Estimates for ideal, clean interfaces

At the ML-r2SCAN+rVV10 level, the Ba$_{2}$CaWO$_{6}$(112) [I4/m]/CuAlSe$_{2}$(101) [I$\bar{4}$2d] interface shows a work of interfacial separation of 0.97 J m-2.
According to ML-r2SCAN+rVV10, R-3m RbHoO2(10-11) on P-3m1 Nd2O2S(0001) has a work of interfacial separation of 0.87 J m-2.
According to ML-r2SCAN+rVV10, the Ti$_{2}$O(01$\bar{1}$1) [P$\bar{3}$m1]/BaCO$_{3}$(100) [Pnma] interface (remark: this method failed a lab check: work of separation) has a work of interfacial separation of 1.19 J m-2.
At the ML-r2SCAN+rVV10 level, a TiAl(101)/ε-TaN-structured TaN(11$\bar{2}$0) stack (remark: this method has passed no lab check, and failed one on pairs that react) shows a work of separation (WoS) of 3.06 J m-2.
According to ML-r2SCAN+rVV10, R-3 CaPdF6(01-12) on R-3 CaPtF6(01-12) has a work of interfacial separation of 0.88 J m-2.
At the ML-r2SCAN+rVV10 level, P63/mcm Sc5Si3(0001) on F-43m ZnSe(111)A (remark: this method failed a lab check: work of separation) shows a work of interfacial separation of 2.24 J m-2.
At the ML-r2SCAN+rVV10 level, the PdSb$_{2}$(111) [Pa$\bar{3}$]/NbSi$_{2}$(0001) [P6$_{2}$22] interface shows a work of interfacial separation of 2.88 J m-2.
At the ML-r2SCAN+rVV10 level, the TmAu(110) [Pm$\bar{3}$m]/Si$_{2}$CN$_{4}$(100) [Aea2] interface (remark: this method failed a lab check: work of separation) shows a work of interfacial separation of 2.13 J m-2.
According to ML-r2SCAN+rVV10, Fd-3m Y2Ti2O7(100) on P4/mmm K2PdCl4(001) has a work of interfacial separation of 0.74 J m-2.
According to ML-r2SCAN+rVV10, the YSe(100) [Fm$\bar{3}$m]/PrMg(100) [Pm$\bar{3}$m] interface has a work of interfacial separation of 1.4 J m-2.
At the ML-r2SCAN+rVV10 level, the Be(10$\bar{1}$0) [P6$_{3}$/mmc]/LaZn(100) [Pm$\bar{3}$m] interface shows a work of interfacial separation of 2.86 J m-2.
At the ML-r2SCAN+rVV10 level, P4132 Ta3Al2C(110) on Cmc21 BaMgF4(010) (remark: this method failed a lab check: work of separation) shows a work of interfacial separation of 0.83 J m-2.
At the ML-r2SCAN+rVV10 level, the ZnGa$_{2}$O$_{4}$(100) [Fd$\bar{3}$m]/LaOF(100) [P4/nmm] interface shows a work of interfacial separation of 1.5 J m-2.
At the ML-r2SCAN+rVV10 level, a Rh(001)/Si-terminated La$_{2}$SiO$_{5}$(010) stack (remark: this method failed a lab check: a work of adhesion's change between two substrates) shows a work of separation (WoS) of 1.18 J m-2.
At the ML-r2SCAN+rVV10 level, the Dy(10$\bar{1}$0) [P6$_{3}$/mmc]/Li(100) [Im$\bar{3}$m] interface shows a work of interfacial separation of 1.29 J m-2.
According to ML-r2SCAN+rVV10, the Cr$_{3}$C$_{2}$(001) [Pnma]/SrPd$_{5}$(10$\bar{1}$0) [P6/mmm] interface has a work of interfacial separation of 4.07 J m-2.
According to ML-r2SCAN+rVV10, R-3c Al2O3(01-12) on I4/mmm KrF2(101) has a work of interfacial separation of 1.03 J m-2.
At the ML-r2SCAN+rVV10 level, the YIr$_{2}$(110) [Fd$\bar{3}$m]/Na$_{2}$Se(110) [Fm$\bar{3}$m] interface (remark: this method failed a lab check: work of separation) shows a work of interfacial separation of 1.33 J m-2.
According to ML-r2SCAN+rVV10, the MoB(001) [I4$_{1}$/amd]/Pt(100) [Fm$\bar{3}$m] interface has a work of interfacial separation of 4.79 J m-2.
At the ML-r2SCAN+rVV10 level, the YB$_{2}$(10$\bar{1}$1) [P6/mmm]/RuB$_{2}$(001) [Pmmn] interface shows a work of interfacial separation of 3.04 J m-2.
According to ML-r2SCAN+rVV10, I4/mmm TiGa3(101) on Pnma Ca2SiO4(100) (remark: this method failed a lab check: work of separation) has a work of interfacial separation of 0.83 J m-2.
At the ML-r2SCAN+rVV10 level, the Mg$_{2}$GeO$_{4}$(111) [Fd$\bar{3}$m]/ZnSe(110) [F$\bar{4}$3m] interface shows a work of interfacial separation of 1.28 J m-2.
According to ML-r2SCAN+rVV10, the V(110) [Im$\bar{3}$m]/CaZn$_{2}$As$_{2}$(0001) [P$\bar{3}$m1] interface (remark: this method failed a lab check: work of separation) has a work of interfacial separation of 2.51 J m-2.
At the ML-r2SCAN+rVV10 level, the LaNi$_{2}$(111) [Fd$\bar{3}$m]/C(111) [Fd$\bar{3}$m] interface (remark: this method failed a lab check: work of separation) shows a work of interfacial separation of 4.08 J m-2.